| Compound | Symmetry | Functional | Result |
|---|---|---|---|
| Ti15PbRb16O40 | Cm, monoclinic | ML-r2SCAN+U shifted to the HSE06 gap | zero-frequency electronic birefringence Δn(0) 0.043 |
| Ta8WIr2 | C2/m | ML-r²SCAN | lowest bulk plasmon energy 22.7 eV |
| Zn2Ta | P6_3/mmc, hexagonal | ML-r²SCAN | resistivity × MFP along the best axis 22.6 ×10⁻¹⁶ Ω m² |
| AgZrRh2 | Cmcm, orthorhombic | ML-r²SCAN | elastic tensor component C44 75.1 GPa |